Compound  Space group  Functional  Result
CsAlThSe4  P21/m  ML-r2SCAN+rVV10  electron effective mass for density of states calculations 1.66 m_0
BaF$_{3}$  #166  ML-r2SCAN shifted to the HSE06 gap  lowest photon energy with direct absorption coefficient α$_{dir}$ ≥ 10 μm⁻¹ 3.19 eV